Predictions of a model fitted to DFT.

Within ML-r2SCAN, quasi-harmonic to first order, B4Co5Rh5Ta6 (#127) is found to have a direction-averaged linear expansion coefficient αL(300 K) computed with the r2SCAN functional of 6.9 ppm/°C. Within ML-r2SCAN, the (1-11) facet of CuInS5Zn3 (#1) is found to have an ionization potential (IP) of 5.48 eV. the nickel(111)/gallium selenide monolayer junction was studied in ML-r2SCAN+rVV10, where its Wad (unrelaxed) equals 0.93 J m-2. H14MnO10Se5Te15 (#13) was studied in ML-r2SCAN+rVV10, where its hole effective mass equals 2.19 m_e. Within ML-r2SCAN, a dilute Te solute in Nb (Im-3m) is found to have an impurity solution energy relative to its pure element of -0.65 eV. Within ML-r2SCAN+rVV10, P63mc ZnO(11-20) on F-43m ZnSe(110) (remark: this method failed a lab check) is found to have an interfacial work of separation of 0.61 J m-2. Within ML-r2SCAN, the (001) facet of N4ScZr4 (#87) is found to have an Ead of F using r²SCAN of -2.58 eV. Within ML-r2SCAN, the (113) surface of Zr3NbZn2 (P4/mmm) is found to have an E_surf of 1.87 J m-2. Within an ML model of a dielectric-dependent hybrid with spin–orbit coupling, the interface of β-AlGaO3 with β-Al1.5Ga0.5O3, coherently strained to (010)-oriented β-In0.25Ga1.75O3 (remark: this method failed a lab check) is found to have a valence band offset of β-AlGaO3 with respect to β-Al1.5Ga0.5O3 of 0.14 eV. Within ML-r2SCAN, AgBa2ReSe6 (#87) is found to have an estimated Eg of 0.00 eV. amorphous AlSiOxNy (Al:Si = 73:27, O:N = 88:12) was studied in ML-r2SCAN+rVV10 (remark: a learned potential made the glass), where its volumetric mass density equals 2.97 g/cc. Within ML-r2SCAN+rVV10, amorphous Ta64Pb36 oxide (remark: a learned potential made the glass) is found to have a volumetric mass density of 7.96 g/cc.